## TlAlP2 (space group I-42d), neutral Al vacancy, Al-rich
ML-r2SCAN+rVV10 results
formation energy: 4.55 eV